| formula | space group | system | theory | result |
|---|---|---|---|---|
| Co2HgSe4 | Fd-3m, no. 227 | (111) surface plane | ML-RPBE | DFT-RPBE adsorption energy E_ads of H 0.0 eV |
| Ni2SnSb | P-6m2 | (10-11) surface | ML-r2SCAN | ΔE_H* (r2SCAN) -0.2 eV |